crystal & functional & result \\
\hline
In0.1875Ga0.8125As0.1875Sb0.8125/In0.5Ga0.5P0.5Sb0.5 on AlSb(001) & ML-HSE06 with spin–orbit coupling & estimated E$_{g}$(In$_{0.1875}$Ga$_{0.8125}$As$_{0.1875}$Sb$_{0.8125}$) 0.256 eV \\
InSb/In0.6875Ga0.3125Sb on InAs(001) & ML-HSE06 with spin–orbit coupling & estimated E$_{g}$(InSb) 0.133 eV \\
In$_{0.1875}$Ga$_{0.8125}$As$_{0.5625}$P$_{0.4375}$/In$_{0.375}$Ga$_{0.625}$As$_{0.8125}$Sb$_{0.1875}$ heterojunction on a (001) GaP substrate & ML-HSE06 with spin–orbit coupling & estimated E$_{g}$(In$_{0.1875}$Ga$_{0.8125}$As$_{0.5625}$P$_{0.4375}$) 1.59 eV \\
Ga$_{0.1875}$Al$_{0.8125}$P/In$_{0.0625}$Ga$_{0.9375}$As$_{0.1875}$P$_{0.8125}$ heterojunction on a (110) GaP substrate & ML-HSE06 with spin–orbit coupling & estimated E$_{g}$(Al$_{0.8125}$Ga$_{0.1875}$P) 2.22 eV \\
In$_{0.1875}$Al$_{0.375}$Ga$_{0.4375}$As/Al$_{0.75}$In$_{0.25}$P heterojunction on a (001) InP substrate & ML-HSE06 with spin–orbit coupling & estimated E$_{g}$(In$_{0.1875}$Al$_{0.375}$Ga$_{0.4375}$As) 1.21 eV \\
GaP$_{0.0625}$As$_{0.9375}$/Ga$_{0.75}$In$_{0.25}$As heterojunction on a (110) GaAs substrate & ML-HSE06 with spin–orbit coupling & estimated E$_{g}$(GaAs$_{0.9375}$P$_{0.0625}$) 1.34 eV \\
In0.875Ga0.125As0.875Sb0.125/In0.375Al0.625As0.75P0.25 on GaAs(001) & ML-HSE06 with spin–orbit coupling & estimated E$_{g}$(In$_{0.875}$Ga$_{0.125}$As$_{0.875}$Sb$_{0.125}$) 0.221 eV \\
In0.3125Al0.4375Ga0.25As0.625Sb0.375/In0.3125Ga0.6875P on In0.875Al0.125P(001) & ML-HSE06 with spin–orbit coupling & estimated E$_{g}$(In$_{0.3125}$Al$_{0.4375}$Ga$_{0.25}$As$_{0.625}$Sb$_{0.375}$) 1.08 eV \\
In$_{0.8125}$Ga$_{0.1875}$As$_{0.6875}$Sb$_{0.3125}$/Ga$_{0.125}$Al$_{0.875}$Sb heterojunction on a (001) GaSb substrate & ML-HSE06 with spin–orbit coupling & estimated E$_{g}$(In$_{0.8125}$Ga$_{0.1875}$As$_{0.6875}$Sb$_{0.3125}$) 0.122 eV \\
GaAs/Al$_{0.8125}$Ga$_{0.1875}$As$_{0.125}$P$_{0.875}$ heterojunction on a (001) AlAs substrate & ML-HSE06 with spin–orbit coupling & estimated E$_{g}$(GaAs) 1.27 eV \\
ZnTe$_{0.4375}$S$_{0.5625}$/Al$_{0.4375}$Ga$_{0.5625}$As$_{0.8125}$Sb$_{0.1875}$ heterojunction on a (001) InP substrate & ML-HSE06 with spin–orbit coupling & estimated E$_{g}$(ZnS$_{0.5625}$Te$_{0.4375}$) 1.89 eV \\
Ge$_{0.78125}$Si$_{0.21875}$/Ge$_{0.65625}$Si$_{0.34375}$ heterojunction on a (110) Ge substrate & ML-HSE06 with spin–orbit coupling & estimated E$_{g}$(Si$_{0.21875}$Ge$_{0.78125}$) 0.86 eV \\
In0.125Al0.375Ga0.5As/Zn0.3125Cd0.6875Se on InAs0.9375P0.0625(110) & ML-HSE06 with spin–orbit coupling & estimated E$_{g}$(In$_{0.125}$Al$_{0.375}$Ga$_{0.5}$As) 0.517 eV \\
In$_{0.375}$Ga$_{0.625}$As$_{0.375}$Sb$_{0.625}$/In$_{0.375}$Al$_{0.625}$As$_{0.5}$Sb$_{0.5}$ heterojunction on a (001) GaSb substrate & ML-HSE06 with spin–orbit coupling & estimated E$_{g}$(In$_{0.375}$Ga$_{0.625}$As$_{0.375}$Sb$_{0.625}$) 0.260 eV \\
In0.125Al0.3125Ga0.5625Sb/In0.25Al0.75As on In0.375Al0.625As(001) & ML-HSE06 with spin–orbit coupling & estimated E$_{g}$(In$_{0.125}$Al$_{0.3125}$Ga$_{0.5625}$Sb) 0.69 eV \\
GaAs0.5625Sb0.4375/Ge on AlAs(001) & ML-HSE06 with spin–orbit coupling & estimated E$_{g}$(GaAs$_{0.5625}$Sb$_{0.4375}$) 0.84 eV \\
ZnTe$_{0.875}$S$_{0.125}$/In$_{0.25}$Al$_{0.75}$As$_{0.625}$Sb$_{0.375}$ heterojunction on a (001) Zn$_{0.4375}$Cd$_{0.5625}$Se substrate & ML-HSE06 with spin–orbit coupling & estimated E$_{g}$(ZnS$_{0.125}$Te$_{0.875}$) 1.87 eV \\
In0.5625Al0.4375As0.25P0.75/In0.125Al0.125Ga0.75P on GaAs(001) & ML-HSE06 with spin–orbit coupling & estimated E$_{g}$(In$_{0.5625}$Al$_{0.4375}$As$_{0.25}$P$_{0.75}$) 2.05 eV \\
AlP0.5625Sb0.4375/Hg0.3125Mg0.6875S on InP(110) & ML-HSE06 with spin–orbit coupling & estimated E$_{g}$(AlP$_{0.5625}$Sb$_{0.4375}$) 1.44 eV \\
In$_{0.625}$Al$_{0.0625}$Ga$_{0.3125}$As/In$_{0.1875}$Al$_{0.8125}$As$_{0.9375}$Sb$_{0.0625}$ heterojunction on a (001) In$_{0.375}$Ga$_{0.625}$As substrate & ML-HSE06 with spin–orbit coupling & estimated E$_{g}$(In$_{0.625}$Al$_{0.0625}$Ga$_{0.3125}$As) 0.65 eV \\
Ga$_{0.625}$Al$_{0.375}$As/Ge$_{0.1875}$Si$_{0.8125}$ heterojunction on a (110) Si$_{0.8125}$Ge$_{0.1875}$ substrate & ML-HSE06 with spin–orbit coupling & estimated E$_{g}$(Al$_{0.375}$Ga$_{0.625}$As) 1.27 eV \\
Sn$_{0.09375}$Ge$_{0.90625}$/Ge$_{0.375}$Si$_{0.625}$ heterojunction on a (001) Si$_{0.03}$Ge$_{0.97}$ substrate & ML-HSE06 with spin–orbit coupling & estimated E$_{g}$(Ge$_{0.90625}$Sn$_{0.09375}$) 0.428 eV \\
Ge$_{0.3125}$Si$_{0.6875}$/Ge$_{0.84375}$Si$_{0.15625}$ heterojunction on a (110) GaAs substrate & ML-HSE06 with spin–orbit coupling & estimated E$_{g}$(Si$_{0.6875}$Ge$_{0.3125}$) 0.88 eV \\
MgS/In0.3125Al0.375Ga0.3125P on Si(110) & ML-HSE06 with spin–orbit coupling & estimated E$_{g}$(MgS) 3.48 eV \\